Properties predicted by machine learning for possibly hypothetical materials

Crystal; Functional; Remark; WF_eff [eV]
Hf3Ba gate electrode on a-Al2O3; ML-r2SCAN; "a learned potential made the glass; this method failed a lab check"; 3.24
crystalline Hf3TaN4 on amorphous HfO2; ML-r2SCAN; "a learned potential made the glass; this method failed a lab check"; 4.36
MoY gate electrode on a-HfO2; ML-r2SCAN; "a learned potential made the glass; this method failed a lab check"; 3.29
crystalline Ir3Ru gate electrode on a-Al2O3; ML-r2SCAN; "a learned potential made the glass; this method failed a lab check"; 5.26
Hf3Pb on amorphous HfO2 with 4.5 O/nm² between them; ML-r2SCAN; "a learned potential made the glass; this method failed a lab check"; 3.55
crystalline CuSr on amorphous HfO2; ML-r2SCAN; "a learned potential made the glass; this method failed a lab check"; 3.32
largely disordered Ta3Pb gate electrode on a-ZrO2, with 7 interfacial O atoms per nm²; ML-r2SCAN; "a learned potential made the glass; this method failed a lab check"; 3.95
Os3Zn on amorphous Al2O3; ML-r2SCAN; "a learned potential made the glass; this method failed a lab check"; 4.22
NiSi3 on amorphous HfO2; ML-r2SCAN; "a learned potential made the glass; this method failed a lab check"; 3.78
AlSc gate electrode on a-Al2O3; ML-r2SCAN; "a learned potential made the glass; this method failed a lab check"; 3.54
Lu3Pt gate electrode on a-HfO2; ML-r2SCAN; "a learned potential made the glass; this method failed a lab check"; 3.28
largely disordered Pb3Ru on amorphous Al2O3; ML-r2SCAN; "a learned potential made the glass; this method failed a lab check"; 4.03
largely disordered Hf3Pt gate electrode on a-SiO2; ML-r2SCAN; "a learned potential made the glass; this method failed a lab check"; 3.65
largely disordered AlHf on amorphous Al2O3; ML-r2SCAN; "a learned potential made the glass; this method failed a lab check"; 3.63
crystalline Ta3Si gate electrode on a-ZrO2; ML-r2SCAN; "a learned potential made the glass; this method failed a lab check"; 3.78
crystalline Sc3WN4 on amorphous Al2O3; ML-r2SCAN; "a learned potential made the glass; this method failed a lab check"; 3.26